Estimates, from a fitted model

# ML-estimated forbidden gap [eV]
DyV₂BiS₈: 1.05
AlO₄V: 3.34
Li₂RbSb: 1.42
Hf₀.₂Ti₀.₈Se₂: 0.09
monoclinic Lu₂CaMnO₆ (P2₁/c): 2.08
CsEr₂Ag₃S₅: 2.38
CsP₀.₀₅V₀.₉₅O₃: 2.92
ZnSnAsN: 0.71